Estimated by a model fitted to DFT

A pair made of interstitial manganese and a lanthanum-for-hafnium substitution in orthorhombic HfO<sub>2</sub> in Pca2<sub>1</sub> was studied in ML-predicted HSE06 hybrid DFT, where its pair binding energy for n-type limit, E<sub>F</sub> = E<sub>c</sub> (isolated defects minus complex) equals 0.08 eV.
Vacancy-assisted diffusion of substitutional strontium on carbon sites in hexagonal SiC in P6<sub>3</sub>mc (4H, +2 charge state) was studied in ML-predicted r2SCAN meta-GGA, where its migration barrier equals 4.75 eV.